ZnAgYTe3(01-12) [R3m] was studied in ML-r²SCAN+rVV10, where its surface energy equals 0.5 J m⁻².

Within ML-r²SCAN, Zn7WY2 [P-4m2] is found to have a formation enthalpy of -0.2 eV atom⁻¹.